Estimates, from a fitted model

For each compound: ML-estimated Debye temperature θ_D [K]; ML-estimated highest zone-center phonon frequency [THz]
RbAsFe: 202 8.7
Ca$_{0.65}$Sr$_{0.35}$Pd$_{3}$P: 231 10
AuFePd$_{4}$: 266 6.7
Dy$_{2}$Cr$_{3}$Si$_{5}$: 453 13
Sb$_{2}$Mo: 301 7.9
Li$_{0.3}$Nb$_{0.2}$Ta$_{0.8}$S$_{2}$: 275 14
ZnMoH$_{8}$Li$_{2}$N$_{2}$O$_{4}$: 395 83
Ba$_{0.92}$Ni$_{4}$Sb$_{8.43}$Sn$_{3.57}$: 263 6.1